Surrogate-model predictions

The carbon–iron complex (C_O–Fe_Si) in zircon-type hafnium(IV) silicate was studied in ML-estimated HSE06 (remark: shallow levels aren't counted), where its transition level above valence band (-1/-2) equals 4.43 eV. P on Hf's site next to W on Hf's site in HfO2 (Pca21) was studied in ML-predicted HSE06, where its binding energy (positive if they attract) (P_Hf(+1) + W_Hf(+1) → P_Hf–W_Hf(+2)) equals 0.38 eV. Tin diffusing interstitially in Si2N2O (disilicon dinitride oxide) (Cmc21, no. 36) (orthorhombic, 4+ charge state) was studied in ML-predicted r2SCAN, where its migration barrier equals 1.42 eV. The hafnium–indium complex (Hf_Al–In_Al) in w-aluminium nitride was studied in estimated HSE06, where its binding energy (positive if they attract) (Hf_Al(-1) + In_Al(0) → Hf_Al–In_Al(-1)) equals 0.45 eV. Within estimated HSE06, the boron–titanium complex (B_N–Ti_B) in h-boron nitride (P63/mmc, no. 194) is found to have a binding energy (positive if they attract) (B_N(0) + Ti_B(0) → B_N–Ti_B(0)) of 1.75 eV. The gold–nickel complex (Au_Si–Ni_i) in diamond cubic elemental silicon (Fd-3m, no. 227) was studied in surrogate HSE06, where its binding energy (positive if they attract) (Au_Si(+1) + Ni_i(0) → Au_Si–Ni_i(+1)) equals 0.64 eV. Within surrogate HSE06, the hafnium–indium complex (Hf_Ge–In_Ge) in alpha-quartz germanium oxide (remark: shallow levels aren't counted) is found to have a transition level above valence band (0/-1) of 1.56 eV. Within ML-HSE06, the iron–hydrogen complex (Fe_Si–H_i) in 4H-carborundum (remark: shallow levels aren't counted) is found to have a transition level above valence band (+1/0) of 0.6 eV. The fluorine–hydrogen complex (F_i–H_i) in cubic diamond (carbon) was studied in ML-predicted HSE06, where its binding energy (positive if they attract) (F_i(-1) + H_i(+1) → F_i–H_i(0)) equals 2.63 eV. Within ML-predicted HSE06, P on Ga's site next to interstitial H in wurtzite GaN (P63mc) (remark: shallow levels aren't counted) is found to have a transition level above valence band (+3/+1) of 1.57 eV. Within ML-predicted HSE06, the nitrogen–chlorine complex (N_O–Cl_i) in monoclinic zirconium oxide is found to have a binding energy (positive if they attract) (between neutral defects) of 1.76 eV. Within estimated HSE06, K on Al's site next to Zr on Al's site in α-Al2O3 (R-3c) is found to have a binding energy (positive if they attract) (K_Al(+2) + Zr_Al(+1) → K_Al–Zr_Al(+3)) of -0.18 eV. Gallium diffusing interstitially in MoS2 (molybdenum(IV) sulfide) (P63/mmc, no. 194) (bulk 2H, 1- charge state) was studied in ML-r2SCAN, where its migration barrier equals 1.21 eV. Within estimated HSE06, Ge migration by the interstitial mechanism in WSe2 (P63/mmc) (bulk 2H, charge +2) is found to have a migration barrier of 1.44 eV. The yttrium–zinc complex (Y_Sn–Zn_Sn) in rutile tin(IV) oxide was studied in ML-predicted HSE06 (remark: shallow levels aren't counted), where its transition level below conduction band (-2/-3) equals 0.73 eV. Within estimated r2SCAN, gallium diffusing interstitially in BeO (beryllium monoxide) (P63mc, no. 186) (wurtzite, 1- charge state) is found to have a migration barrier of 1.07 eV.